Within ML-r2SCAN, Ta in Au at 400 K is found to have a free energy of grain boundary segregation of -0.19 eV.

Pb in Ag at 400 K was studied in ML-r2SCAN, where its free energy of grain boundary segregation equals -0.34 eV.

K in the Ni matrix (T = 400 K) was studied in ML-r2SCAN, where its free energy of grain boundary segregation equals -2.03 eV.

Within ML-r2SCAN, Zr solute in hcp Co at 550 K is found to have a free energy of grain boundary segregation of -0.90 eV.